At the ML-r2SCAN meta-GGA level, a crystalline Mo3NbC4 gate electrode on a-SiO2 (remark: a learned potential made the glass) shows a unrelaxed work of separation of 0.5 J/m².

At the ML-r2SCAN meta-GGA level, a Hf3Si gate electrode on a-HfO2 (remark: a learned potential made the glass) shows a unrelaxed work of separation of 3.5 J/m².